Machine-learning estimates, not calculations

We ran ML-estimated hybrid DFT (HSE06) on the S_C-Co_Si associate in 4H-SiC and found that its binding energy (positive if they attract) (Fermi level at mid-gap) is 2.32 eV. We ran ML-hybrid DFT (HSE06) on the Sr_Ga-Be_Ga associate in wurtzite GaN and found that its binding energy (positive if they attract) (Be_Ga(-1) + Sr_Ga(0) → Be_Ga–Sr_Ga(-1)) is 0.82 eV. We ran ML-estimated hybrid DFT (HSE06) on the F_i-S_O associate in α-quartz SiO2 (space group P3221) and found that its binding energy (positive if they attract) (S_O(+1) + F_i(+1) → S_O–F_i(+2)) is 2.76 eV. When the B_Hf-Ag_Hf associate in monoclinic HfO2 (space group P21/c) is calculated with estimated hybrid DFT (HSE06), the binding energy (positive if they attract) (Ag_Hf(-1) + B_Hf(0) → Ag_Hf–B_Hf(-1)) is 1.35 eV. When the Te_O-Hf_Al associate in sapphire (Al2O3) is calculated with surrogate hybrid DFT (HSE06), the binding energy (positive if they attract) (Fermi level at the conduction band's bottom) is 1.13 eV. When P on O's site next to Sn on In's site in bixbyite In2O3 (space group Ia-3) is calculated with ML-hybrid DFT (HSE06), the binding energy (positive if they attract) (Fermi level at mid-gap) is -1.1 eV. We ran surrogate hybrid DFT (HSE06) on Nb on Ga's site next to interstitial Li in InGaZnO4 (space group P2/m) (an ordered alloy) and found that its binding energy (positive if they attract) (between neutral defects) is -0.56 eV. When the Sc_La-B_La associate in hexagonal La2O3 (space group P-3m1) is calculated with ML-predicted hybrid DFT (HSE06), the binding energy (positive if they attract) (B_La(-2) + Sc_La(0) → B_La–Sc_La(-2)) is 0.3 eV.